Surrogate-model predictions

At the estimated HSE level, the Li-O pair (Li_i–O_i) in beta-Ga2O3 shows an association energy (energy released on pairing) for Li_i^+1 + O_i^+1 → (Li_i–O_i)^+2 of -0.18 eV.
According to ML-HSE, the vacancy-C pair (V_Mg–C_i) in rocksalt MgO (remark: shallow levels aren't counted) has a (-2/-3) level relative to the valence band maximum of 6.26 eV.
According to ML-estimated HSE, the Sc-Co pair (Sc_Al–Co_i) in alpha-Al2O3 [R-3c] has an association energy (energy released on pairing) for neutral pair from neutral constituents of 0.7 eV.
According to surrogate HSE, Ni migration by the vacancy mechanism in ZrO2 [P21/c] (monoclinic, on Zr's site, paired with a vacancy of Zr, charge -2) has a migration barrier of 3.17 eV.